Machine-learning estimates, not calculations

TiO2 (space group P42/mnm), Ta on interstitial sites in charge state +2, rutile | ML-estimated r2SCAN | migration energy: 2.03 eV
hexagonal La2O3 (space group P-3m1), interstitial O immediately neighbouring a single Se atom replacing O | surrogate HSE06 | binding energy (positive if they attract) (Se_O(+2) + O_i(0) → Se_O–O_i(+2)): 1.47 eV
zinc-blende AlAs, complex of lutetium in place of one aluminum atom and magnesium on the aluminum site | ML-predicted HSE06 (remark: shallow levels aren't counted) | transition level below conduction band (0/-1): 2.03 eV
cubic BAs (space group F-43m), single Ta atom replacing B immediately neighbouring P substituting for B | surrogate HSE06 (remark: shallow levels aren't counted) | +3/+2 level relative to the VBM: 0.16 eV
litharge-type SnO, nearest-neighbor pair of a P_Sn substitution and a Li_Sn substitution | ML-HSE06 | energy released by the reaction Li_Sn(-1) + P_Sn(+1) → Li_Sn–P_Sn(0): 0.49 eV
polar orthorhombic HfO2, N_O-Fe_i pair | ML-HSE06 (remark: shallow levels aren't counted) | ε(0/-1) referenced to the valence band edge: 3.94 eV
α-quartz SiO2, V_O-Na_i pair | ML-estimated HSE06 (remark: shallow levels aren't counted) | +1/0 ionization level above the VBM: 6.03 eV
cubic BN, 1NN complex of C on the N sublattice with Cl occupying one N site | estimated HSE06 (remark: shallow levels aren't counted) | CBM-referenced depth of ε(+1/-1): 0.22 eV
monoclinic ZrO2 (space group P21/c), Mn_Zr substitutional defect as a nearest neighbour of substitutional Cu on the Zr site | ML-predicted HSE06 (remark: shallow levels aren't counted) | transition level for -2/-3 relative to the VBM: 2.36 eV
zinc-blende GaAs, substitutional Cu on the Ga site immediately neighbouring one F atom in place of a host As atom | surrogate HSE06 | binding energy for E_F pinned at the valence band's top: 1.27 eV
zinc-blende GaP, 1NN complex of Nb on the Ga sublattice with a single S atom replacing P | estimated HSE06 | binding energy of the neutral pair: 0.99 eV
InP (space group F-43m), Mo atom at an interstitial site in charge state 0, zinc-blende | surrogate r2SCAN | migration barrier: 1 eV
4H-SiC, nearest-neighbor pair of a Cu interstitial and a Te_Si substitution | ML-HSE06 (remark: shallow levels aren't counted) | +3/+1 level, VBM-referenced: 1.39 eV
α-GaN, complex of substitutional F on the N sublattice and a Sn atom occupying a Ga site | ML-estimated HSE06 | binding energy (positive if they attract) (Fermi level at mid-gap): -1.06 eV
rhombohedral LiTaO3, interstitial Au atoms carrying total charge -1 | ML-r2SCAN | long-range migration barrier: 1.04 eV
α-Al2O3, Mg occupying one Al site and P on the Al sublattice side by side | estimated HSE06 (remark: shallow levels aren't counted) | charge transition level (-3/-5) below the conduction band minimum: 0.35 eV